According to ML-r²SCAN, averaged at 300 K, over all directions, BrCl2H3O3Sn3 (space group C2/m) has a mean hole effective mass m_h* of 1.53 m0.
According to ML-r²SCAN+rVV10, Ba8Br5I4Sb5U2 (space group Pm-3) has an effective hole mass of 5.3 m0.
According to ML-r²SCAN+rVV10, FrCuPS3 (space group P21/c) has an effective hole mass of 3.5 m0.
According to ML-r²SCAN+rVV10, the lanthanum yttrium titanium oxide LaY7Ti4O28 (space group P21/m) has an effective hole mass of 3.9 m0.
According to ML-DFT (r2SCAN), the potassium lanthanum zirconium oxide KLaZrO4 (space group P-421m) has an effective hole mass of 5.0 m0.
According to ML-DFT (r2SCAN), the cesium francium thallium fluoride Cs2FrTlF4 (space group Cm) has an effective hole mass of 2.89 m0.
According to ML-DFT (r2SCAN), Cu6Mg4TaAsO12 (space group C2/m) has an effective hole mass of 4.2 m0.
According to ML-DFT (r2SCAN), Ge2Na2O7Sn2 (space group P-3) has an effective hole mass of 1.15 m0.
According to ML-r²SCAN+rVV10, BaMnAs2Se4O2 (space group P2/m) has an effective hole mass of 3.11 m0.
According to ML-r²SCAN+U, the indium vanadium molybdenum oxide InVMo2O8 (space group P-3m1) has an effective hole mass of 6.7 m0.
At the ML-DFT (r2SCAN) level, Ba4Cu8S9Se3Sr4 (space group R32) shows an effective hole mass of 1.48 m0.
According to ML-DFT (r2SCAN), the plutonium zirconium oxide Pu4ZrO10 (space group R-3m) has an effective hole mass of 6.1 m0.
At the ML-r²SCAN+rVV10 level, Ge4H8ClNO2S (space group P21/c) shows an effective hole mass of 2.34 m0.
At the ML-DFT (r2SCAN) level, CuHfSSe2Y (space group Cmcm) shows an effective hole mass of 0.61 m0.
According to ML-DFT (r2SCAN), the magnesium lead fluoride MgPbF6 (space group R-3) has an effective hole mass of 9.2 m0.
According to ML-DFT (r2SCAN), BiCa2O6Sb (space group R3) has an effective hole mass of 2.30 m0.
According to ML-r²SCAN+U, the aluminum cobalt molybdenum fluoride AlCoMoF9 (space group P1) has an effective hole mass of 20.3 m0.
At the ML-DFT (r2SCAN) level, Ge3Ir4Sb6Te3 (space group R-3) shows an effective hole mass of 0.218 m0.
According to ML-DFT (r2SCAN), the sodium radium plutonium oxide NaRa2PuO6 (space group P-4) has an effective hole mass of 5.0 m0.
At the ML-DFT (r2SCAN) level, the thallium copper oxide TlCu5O3 (space group P-3m1) shows an effective hole mass of 1.58 m0.
At the ML-DFT (r2SCAN) level, Al4As6MgSi (space group I-42d) shows an effective hole mass of 0.63 m0.
According to ML-r²SCAN+U, the nickel manganese oxide Ni5Mn2O8 (space group Immm) has an effective hole mass of 2.49 m0.
According to ML-DFT (r2SCAN), SrAlGeF (space group P3m1) has an effective hole mass of 0.47 m0.
According to ML-DFT (r2SCAN), strontium aluminate (SrAl2O4) (space group Ama2) has an effective hole mass of 2.82 m0.
According to ML-DFT (r2SCAN), CaNO7SbTa2 (space group Cc) has an effective hole mass of 4.1 m0.
According to ML-DFT (r2SCAN), BePuO2N (space group P21/m) has an effective hole mass of 4.0 m0.
At the ML-DFT (r2SCAN) level, CaInF3 (space group R3m) shows an effective hole mass of 2.30 m0.
At the ML-DFT (r2SCAN) level, hafnium oxynitrate (HfO(NO3)2) (space group I-4) shows an effective hole mass of 10.1 m0.
At the ML-r²SCAN+rVV10 level, the rubidium yttrium silver chloride Rb2YAgCl6 (space group Fm-3m) shows an effective hole mass of 1.14 m0.
At the ML-DFT (r2SCAN) level, the cesium barium tungsten oxide Cs2BaW2O13 (space group P63/mcm) shows an effective hole mass of 10.8 m0.
According to ML-DFT (r2SCAN), the lithium calcium plutonium oxide Li2CaPuO6 (space group Fm-3m) has an effective hole mass of 4.4 m0.
At the ML-r²SCAN+rVV10, averaged at 300 K level, C5H12CuN2O4 (space group P-1) shows a mean hole effective mass m_h* of 22.1 m0.